{"compound": "crystalline Pt3W gate on a-ZrO2", "method": "ML-r²SCAN", "remark": "a learned potential made the glass; this method failed a lab check", "WF_eff [eV]": 4.71}
{"compound": "C3Pb gate on a-SiO2", "method": "ML-r²SCAN", "remark": "a learned potential made the glass; this method failed a lab check", "WF_eff [eV]": 3.88}
{"compound": "Y3Ag on amorphous HfO2", "method": "ML-r²SCAN", "remark": "a learned potential made the glass; this method failed a lab check", "WF_eff [eV]": 3.30}
{"compound": "Cr3Ag gate on a-ZrO2", "method": "ML-r²SCAN", "remark": "a learned potential made the glass; this method failed a lab check", "WF_eff [eV]": 3.97}
{"compound": "Ru3Pd gate on a-Al2O3", "method": "ML-r²SCAN", "remark": "a learned potential made the glass; this method failed a lab check", "WF_eff [eV]": 4.62}
{"compound": "crystalline Ir3Tc gate on a-HfO2, with 4.5 O/nm² at the interface", "method": "ML-r²SCAN", "remark": "a learned potential made the glass; this method failed a lab check", "WF_eff [eV]": 5.34}
{"compound": "crystalline Nb3VN4 gate on a-HfO2", "method": "ML-r²SCAN", "remark": "a learned potential made the glass; this method failed a lab check", "WF_eff [eV]": 3.74}
{"compound": "Al3Cd on amorphous Al2O3 with 2 O/nm² between them", "method": "ML-r²SCAN", "remark": "a learned potential made the glass; this method failed a lab check", "WF_eff [eV]": 3.57}
{"compound": "largely disordered Zr3Pt on amorphous Al2O3", "method": "ML-r²SCAN", "remark": "a learned potential made the glass; this method failed a lab check", "WF_eff [eV]": 3.66}
{"compound": "Re3Mn gate on a-HfO2, with 4.5 O/nm² at the interface", "method": "ML-r²SCAN", "remark": "a learned potential made the glass; this method failed a lab check", "WF_eff [eV]": 4.47}
{"compound": "crystalline RuTa on amorphous Al2O3", "method": "ML-r²SCAN", "remark": "a learned potential made the glass; this method failed a lab check", "WF_eff [eV]": 4.24}
{"compound": "HfY gate on a-HfSiO4, with 4.5 O/nm² at the interface", "method": "ML-r²SCAN", "remark": "a learned potential made the glass; this method failed a lab check", "WF_eff [eV]": 3.71}